These calculated values have been blurred a little, so none is exact

monoclinic HfO2, single O interstitial in the first coordination shell of S at a site normally held by O by approximate HSE06 (remark: S_O–O_i(+4) has rearranged away from the named sites; S_O–O_i(+2) has rearranged away from the named sites) → +4/+2 level below the conduction band minimum 4.33 eV